Machine-learning estimates, not calculations

## monoclinic HfO2 (P21/c), N on O's site next to interstitial Na
ML-estimated DFT-HSE06 results
association energy for Fermi level at the host's own trapped hole's level (> 0 is attractive): -0.61 eV

## ordered Hf₀.₅Zr₀.₅O₂ (Pc, no. 7), defect pair of a substitutional F impurity at the O site and a substitutional C impurity at the Zr site, an ordered alloy
ML-DFT-HSE06 results
remark: shallow levels aren't counted
(3−/5−) thermodynamic transition level above the valence band edge: 5.11 eV

## wurtzite GaN, defect pair of a Be interstitial defect and a substitutional O impurity at the N site
surrogate DFT-HSE06 results
remark: shallow levels aren't counted
(3+/1+) thermodynamic transition level above the valence band edge: 2.56 eV

## 3C-SiC, defect pair of a substitutional Bi impurity at the Si site and a substitutional Be impurity at the C site
ML-DFT-HSE06 results
association energy for (Be_C–Bi_Si)¹⁺ from Be_C⁰ + Bi_Si¹⁺ (> 0 is attractive): 1.11 eV

## zinc blende BAs, defect pair of a substitutional La impurity at the B site and an As-on-B antisite defect
estimated DFT-HSE06 results
association energy for (As_B–La_B)²⁺ from As_B²⁺ + La_B⁰ (> 0 is attractive): 0.06 eV

## LiTaO₃ (R3c, no. 161), V_O-mediated Br_O diffusion, rhombohedral, singly positive
ML-estimated DFT-r2SCAN results
migration barrier: 3.32 eV

## Al₂O₃ (C2/m, no. 12), Mn hopping between interstitial positions, θ-phase, triply positive
surrogate DFT-r2SCAN results
migration barrier: 0.97 eV

## 2H-WSe2 (P63/mmc), W on Se's site next to interstitial K
ML-predicted DFT-HSE06 results
association energy for (W_Se–Kᵢ)¹⁺ from W_Se⁰ + Kᵢ¹⁺ (> 0 is attractive): -0.05 eV

## C-type Y₂O₃, defect pair of the O self-interstitial and a substitutional Sr impurity at the Y site
surrogate DFT-HSE06 results
association energy for (Sr_Y–Oᵢ)¹⁻ from Sr_Y¹⁻ + Oᵢ⁰ (> 0 is attractive): 0.26 eV

## monoclinic ZrO₂, defect pair of a substitutional Zn impurity at the Zr site and a substitutional F impurity at the O site
ML-estimated DFT-HSE06 results
association energy for (F_O–Zn_Zr)¹⁻ from F_O¹⁺ + Zn_Zr²⁻ (> 0 is attractive): 0.91 eV

## SnO (P4/nmm, no. 129), C hopping between interstitial positions, tetragonal, net charge 0
ML-estimated DFT-r2SCAN results
migration barrier: 1.29 eV

## ZnTe (F-43m, no. 216), Cr hopping between interstitial positions, zinc-blende, singly positive
ML-predicted DFT-r2SCAN results
migration barrier: 0.59 eV